{"formula": "In on O-terminated diamond(001)", "xc": "ML-r²SCAN with HSE06 band edges", "remark": "this method failed a lab check", "Ec − EF at the interface [eV]": 3.62}
{"formula": "WIr₃ deposited on Si(001), with Ge segregated at the interface", "xc": "ML-r²SCAN with HSE06 band edges", "remark": "this method failed a lab check", "Ec − EF at the interface [eV]": 0.63}